Compound	Method	Remark	Separation work [J m⁻²]
C2/m Al2O3(100) on I4/mmm K2MgH4(001)	ML-r²SCAN+rVV10	this method failed a lab check	0.47
NbSe3(001)/SrBr2(001)	ML-r²SCAN+rVV10	this method failed a lab check	0.30